Estimated by a model fitted to DFT

{"formula": "zircon-type ZrSiO4", "case": "complex of substitutional Ti on the Si site and substitutional Fe on the Si site", "xc": "ML-HSE", "pairing energy (Fe_Si^{+1} + Ti_Si^{0} -> (Fe_Si-Ti_Si)^{+1}, energy cost of separating the pair) [eV]": 0.16}
{"formula": "ferroelectric orthorhombic HfO2", "case": "complex of Co at an interstitial site and substitutional S on the O site", "xc": "estimated HSE", "pairing energy (EF at the CBM, energy cost of separating the pair) [eV]": 0.55}
{"formula": "C", "sg": "Fd-3m", "case": "Zn on C's site next to interstitial Cl", "xc": "surrogate HSE", "pairing energy (EF at midgap, energy cost of separating the pair) [eV]": 3.93}
{"formula": "c-BN", "case": "complex of a B interstitial and substitutional Fe on the B site", "xc": "estimated HSE", "pairing energy (Fe_B^{-1} + B_i^{+1} -> (Fe_B-B_i)^{0}, energy cost of separating the pair) [eV]": 2.41}